# Values estimated by a neural network for real and hypothetical materials (not calculations)

Formula & Symmetry & Case & Theory & Remark & Result \\
\hline
orthorhombic Cs-In-Bi compound Cs3In4Bi4 & Immm, orthorhombic & - & ML-r²SCAN & - & intrinsic resistivity at 300 K 114 μΩ cm \\
orthorhombic Ge4Se9 & Pca2_1, orthorhombic & F_Se & ML-DD-RSH-CAM & further charges may be stable & ε(+1/0) − E_v 1.5 eV \\
tetragonal Y-Ru-Ga compound YRuGa5 & P4/mmm, tetragonal & - & ML-r²SCAN & - & predicted band gap E_g 0.0 eV \\
amorphous Cr77P17Zr6 & - & - & ML-r²SCAN & a learned potential made the glass & density ρ 6.2 g cm⁻³ \\
monoclinic Al3V2Cr4Ge3O18 & C2/c, monoclinic & - & ML-r2SCAN+U & - & predicted band gap E_g 1.3 eV \\
Ga6FeSnTe5Se4 & P1 & (1-11) surface & ML-r2SCAN+rVV10 & - & ionization potential 5.1 eV \\
Ag4PbMg2SiS8 & P-4 & - & ML-r²SCAN & - & high-frequency dielectric constant ε_∞ (r2SCAN) 6.7 \\
monoclinic K3RbV2O7 (potassium rubidium vanadium oxide) & C2/m, monoclinic & - & ML-HSE & - & predicted band gap E_g 5.1 eV \\
a-Mg0.8P0.2O1.3/Ga2AsP interface & - & - & ML-r2SCAN with hybrid band edges & a learned potential made the glass; this method failed a lab check & ΔE_c (insulator relative to the semiconductor) 2.1 eV \\
amorphous Hf87Fe13 oxide & - & - & ML-r2SCAN with HSE06's shift & a learned potential made the glass; this method failed a lab check & predicted Tauc optical gap 4.6 eV \\
amorphous Si54Al26B13P7 oxide & - & - & ML-r2SCAN+rVV10 & a learned potential made the glass & density ρ 2.3 g cm⁻³ \\
monoclinic Tl-Pb-Ga compound Tl2PbGa & Cm, monoclinic & - & ML-r²SCAN & - & bulk modulus B_0 32 GPa \\
film of La2BiO2 (101) on ZnIn2Se4 (100) & - & - & ML-r2SCAN+rVV10 with HSE06 band edges & this method failed a lab check & barrier height Φ_Bn 0.3 eV \\
triclinic CaZnS2 (calcium zinc sulfide) & P1, triclinic & - & ML-r2SCAN and r2SCAN+rVV10 & - & static ε_r 10 \\
ordered inverse spinel zinc orthostannate & P4_322, tetragonal & - & ML-HSE06 with spin-orbit coupling where it matters, over all directions & - & electron effective mass 0.26 m₀ \\
film of Fe3C (010) on CsAgO (110) & - & - & ML-r2SCAN+rVV10 with HSE06 band edges & this method failed a lab check & barrier height Φ_Bn 0.5 eV \\
a-Zr0.8Dy0.2O1.9/4H-SiC interface & - & - & ML-r2SCAN with hybrid band edges & a learned potential made the glass; this method failed a lab check; 4f levels left out & ΔE_c (insulator relative to the semiconductor) 0.3 eV \\
rhombohedral Bi6WO12 (bismuth tungsten oxide) & R-3, rhombohedral & - & ML-G0W0 with spin-orbit coupling & - & predicted band gap E_g 3.3 eV \\
Pb-ended PbTiO3 (100)–Al (001) interface & - & - & ML-r2SCAN+rVV10 & this method failed a lab check & W_sep 0.7 J m-2 \\
F-43m ZnTe(100) on Fd-3m Ge(110), fit 4 & - & - & ML-r2SCAN+rVV10 & this method failed a lab check & W_sep 1.0 J m-2 \\
hexagonal carbon & P6_3/mmc, hexagonal & dilute N_C & ML-r2SCAN+rVV10 & - & heat of solution with respect to the pure elemental solute 1.0 eV \\
amorphous Al43K30Mo27 oxide & - & - & ML-r2SCAN+rVV10 & a learned potential made the glass & density ρ 3.2 g cm⁻³ \\
Mg5NbAsN4 & Ibam & - & ML-r²SCAN & - & effective mass (holes) 0.6 m₀ \\
orthorhombic lanthanum phosphate & Cmcm, orthorhombic & - & ML-r2SCAN+U and HSE06 & - & static ε_r 12 \\
monoclinic Y-Pd-Pt compound Y4PdPt3 & Pm, monoclinic & - & ML-r²SCAN & - & shear modulus μ 34 GPa \\
Sb2Se3 (100) grown on Ba2ZrO4 (001) & - & - & ML-r2SCAN+rVV10 with HSE06 band edges & - & ΔE_v (film relative to the substrate) 0.1 eV \\
W17.3Hf11.5O63.3N7.8 glass & - & - & ML-r2SCAN+rVV10 & a learned potential made the glass & density ρ 7.1 g cm⁻³ \\
tetragonal Rh-Al compound Rh2Al3 & I4/mmm, tetragonal & single Al ↔ Rh site swap, charge: 0 & ML-r²SCAN & - & antisite pair formation energy (nearby sites) 2.3 eV \\
hexagonal Ba-Hg compound BaHg2 & P6/mmm, hexagonal & (0001)-oriented surface & ML-r²SCAN & - & work function Φ 2.8 eV \\
rhombohedral VHSeO & R3m, rhombohedral & - & ML-r2SCAN+rVV10 & - & electron effective mass 1.4 m₀ \\
corundum-structured In2O3 (0001)–TiAl (101) interface & - & - & ML-r2SCAN+rVV10 & this method failed a lab check & W_sep 2.4 J m-2 \\
orthorhombic ZrCrP4 (zirconium chromium phosphide) & Pbam, orthorhombic & - & ML-r²SCAN & - & bulk modulus B_0 125 GPa \\